# Machine-learning estimates for possibly hypothetical materials (not simulated directly)

Calculations on H_i in WSi2O7 (space group P4bm, No. 100) with an ML model of the study of a defect (r²SCAN, against HSE06's band edges, with one trapped carrier's self-interaction removed) (remark: further charges may be stable) yield a ΔE_f of the defect at midgap under optimal growth conditions for its formation of -0.24 eV.
Calculations on the In0.5625Ga0.4375As/AlAs0.75Sb0.25 heterojunction on a (001) In0.25Ga0.75As substrate with ML-HSE06 + SOC (remark: this method failed a lab check) yield a valence band lineup (first layer measured from the second layer) of 0.28 eV.
With ML-r²SCAN+rVV10 with HSE06 band edges, we obtain for P6/mmm LaGa2 (0001) on a R-3m GeSb2Te4 (0001) substrate (remark: this method failed a lab check) an n-type Schottky barrier height of -0.21 eV.
With ML-r2SCAN meta-GGA, we obtain for Sc3GaN2 (space group P63/mmc) an electron-phonon resistivity at 300 K of 27.6 μΩ·cm.
Calculations on In4Ni4Y3 (space group Immm, No. 71) with ML-DFT (PBEsol) yield an electron-phonon resistivity at 300 K of 37.0 μΩ·cm.
With ML-r²SCAN+rVV10, we obtain for ZrPu2Cs2S6 (space group C2/m, No. 12) a m_h of 11.7 m₀.
With ML-r2SCAN meta-GGA, we obtain for amorphous Si64B20Nb14Pb2 oxide (remark: a learned potential made the glass) an ε_s of 4.96.
With ML-r²SCAN+rVV10 with HSE06 band edges, we obtain for the WO3 (−101)–CuZn (110) interface an n-type Schottky barrier height of 0.02 eV.